Surrogate-model predictions

formula & symmetry & system & functional & result \\
\hline
wurtzite GaN & - & substitutional hafnium on the gallium sublattice next to a nickel atom at an interstitial site & estimated HSE06 & binding energy for Hf_Ga(+1) + Ni_i(0) → Hf_Ga–Ni_i(+1) 0.15 eV \\
ZrSiO4 & I41/amd & Mn atom at an interstitial site beside Li on the Zr site & ML-HSE06 & reaction energy gain for Li_Zr(-3) + Mn_i(+2) → Li_Zr–Mn_i(-1) 3.64 eV \\
orthorhombic Si2N2O & - & complex of substitutional boron on the silicon sublattice and calcium replacing a silicon atom & surrogate HSE06 & binding energy (attraction positive) for B_Si(-1) + Ca_Si(-2) → B_Si–Ca_Si(-3) -1.07 eV \\
α-CaF2 & - & first-neighbour pair formed by C at an interstitial site and a single H interstitial & estimated HSE06 & binding energy (positive if they attract) (C_i(-1) + H_i(+1) → C_i–H_i(0)) 2.32 eV \\